Neural-network predictions for real and hypothetical materials.

Mg5Ru4Si (space group P4/mmm) / ML-r2SCAN / estimated bandgap energy 0.00 eV
IrCr$_2$MnO$_8$ (space group Cmmm) / ML-r2SCAN+U / estimated bandgap energy 0.00 eV